Surrogate-model predictions

Calculations on tetragonal W₅Si₃(100) on top of hexagonal Ru(101̄1) with ML-r2SCAN+rVV10 yield a work per unit area to separate the interface into two free surfaces of 3.81 J m⁻². Calculations on cubic RuAl(110) on top of c-BN(110) with ML-r2SCAN+rVV10 (remark: this method failed a lab check: work of separation) yield a work per unit area to separate the interface into two free surfaces of 2.36 J m⁻². Calculations on hexagonal Ti₂AlC(0001) on top of c-BN(110) with ML-r2SCAN+rVV10 (remark: this method failed a lab check: work of separation) yield a work per unit area to separate the interface into two free surfaces of 3.76 J m⁻². With ML-r2SCAN+rVV10, we obtain for Pmmm KAuO2(010) on Fm-3m MgO(100) a work per unit area to separate the interface into two free surfaces of 0.22 J m⁻². With ML-r2SCAN+rVV10, we obtain for the interface between Ga(010) and TiO2-terminated cubic perovskite-structured BaTiO₃(001) (remark: this method failed a lab check: a work of adhesion's change between two substrates) a reversible work per unit area to separate the interface into two free surfaces of 1.02 J m⁻². With ML-r2SCAN+rVV10, we obtain for Fm-3m HfO2(110) on Pnma BaCl2(001) a work per unit area to separate the interface into two free surfaces of 0.91 J m⁻². Calculations on orthorhombic Ti₆Ge₅(010) on top of fcc Ag(111) with ML-r2SCAN+rVV10 yield a work per unit area to separate the interface into two free surfaces of 2.1 J m⁻². Calculations on tetragonal Sn(110) on top of hexagonal Li₃P(0001) with ML-r2SCAN+rVV10 (remark: this method failed a lab check: work of separation) yield a work per unit area to separate the interface into two free surfaces of 0.73 J m⁻². With ML-r2SCAN+rVV10, we obtain for tetragonal Sr₂ZnN₂(001) on top of cubic RbBr(100) a work per unit area to separate the interface into two free surfaces of 0.31 J m⁻². With ML-r2SCAN+rVV10, we obtain for cubic LaPb₃(111) on top of bcc W(111) a work per unit area to separate the interface into two free surfaces of 2.46 J m⁻². With ML-r2SCAN+rVV10, we obtain for α-BaCu₂S₂(101) on top of rhombohedral RbHoS₂(0001) a work per unit area to separate the interface into two free surfaces of 0.61 J m⁻². With ML-r2SCAN+rVV10, we obtain for orthorhombic Co₂Si(100) on top of tetragonal Nb₅Te₄(110) a work per unit area to separate the interface into two free surfaces of 2.67 J m⁻². With ML-r2SCAN+rVV10, we obtain for trigonal BaSb₂O₆(101̄2) on top of tetragonal CaMoO₄(001) a work per unit area to separate the interface into two free surfaces of 1.03 J m⁻². With ML-r2SCAN+rVV10, we obtain for monoclinic InTaO₄(110) on top of spinel MgSc₂S₄(110) a work per unit area to separate the interface into two free surfaces of 1.13 J m⁻². Calculations on C2/m TaSb2(001) on P4/mmm CoPt(101) with ML-r2SCAN+rVV10 yield a work per unit area to separate the interface into two free surfaces of 3.64 J m⁻². With ML-r2SCAN+rVV10, we obtain for hexagonal Co(101̄1) on top of monoclinic ZnSiO₃(110) (remark: this method failed a lab check: work of separation) a work per unit area to separate the interface into two free surfaces of 1.54 J m⁻². Calculations on cubic YMg(100) on top of hexagonal ScTe(101̄1) with ML-r2SCAN+rVV10 yield a work per unit area to separate the interface into two free surfaces of 1.64 J m⁻². Calculations on the interface between TiN(001) and Sc-terminated aluminium diboride-structured ScB₂(112̄1) with ML-r2SCAN+rVV10 (remark: this method has passed no lab check, and failed one on pairs that react) yield a reversible work per unit area to separate the interface into two free surfaces of 1.35 J m⁻². With ML-r2SCAN+rVV10, we obtain for bcc Mo(111) on top of hexagonal Ti(101̄1) a work per unit area to separate the interface into two free surfaces of 5.28 J m⁻². Calculations on P63/mmc Hf3Al3C5(0001) on Im-3m Li(111) with ML-r2SCAN+rVV10 yield a work per unit area to separate the interface into two free surfaces of 1.69 J m⁻². Calculations on C49 ZrSi₂(010) on top of orthorhombic Cu₃Ge(001) with ML-r2SCAN+rVV10 yield a work per unit area to separate the interface into two free surfaces of 2.78 J m⁻². With ML-r2SCAN+rVV10, we obtain for orthorhombic BaCl₂(100) on top of rutile CoF₂(100) a work per unit area to separate the interface into two free surfaces of 0.77 J m⁻². With ML-r2SCAN+rVV10, we obtain for P63/mmc Ti3Al(0001) on Fm-3m CaSe(100) (remark: this method failed a lab check: work of separation) a work per unit area to separate the interface into two free surfaces of 1.16 J m⁻². With ML-r2SCAN+rVV10, we obtain for the interface between Pd(001) and rock salt-structured LiF(110) (remark: this method failed a lab check: a work of adhesion's change between two substrates) a reversible work per unit area to separate the interface into two free surfaces of 0.64 J m⁻². With ML-r2SCAN+rVV10, we obtain for D03 Fe₃Si(111) on top of hexagonal Cr₂AlC(0001) a work per unit area to separate the interface into two free surfaces of 4.89 J m⁻². Calculations on tetragonal Nb₃Si₂(100) on top of tetragonal Ba₂ZnN₂(101) with ML-r2SCAN+rVV10 (remark: this method failed a lab check: work of separation) yield a work per unit area to separate the interface into two free surfaces of 2.62 J m⁻². With ML-r2SCAN+rVV10, we obtain for cubic LaNi₂(111) on top of rhombohedral Sb(0001) a work per unit area to separate the interface into two free surfaces of 1.6 J m⁻². With ML-r2SCAN+rVV10, we obtain for hexagonal Cd(101̄0) on top of cubic ZrRu(100) a work per unit area to separate the interface into two free surfaces of 3.26 J m⁻². Calculations on tetragonal Y₂BiO₂(101) on top of rhombohedral InSe(0001) with ML-r2SCAN+rVV10 (remark: this method failed a lab check: work of separation) yield a work per unit area to separate the interface into two free surfaces of 0.56 J m⁻². With ML-r2SCAN+rVV10, we obtain for MAX-phase Ti₂GaN(0001) on top of hexagonal MoN(101̄1) a work per unit area to separate the interface into two free surfaces of 5.16 J m⁻². With ML-r2SCAN+rVV10, we obtain for the interface between Ag(111) and wurtzite-structured AlN(101̄0) (remark: this method failed its lab check) a reversible work per unit area to separate the interface into two free surfaces of 1.52 J m⁻². Calculations on L10 NbIr(101) on top of fcc Al(100) with ML-r2SCAN+rVV10 yield a work per unit area to separate the interface into two free surfaces of 3.71 J m⁻².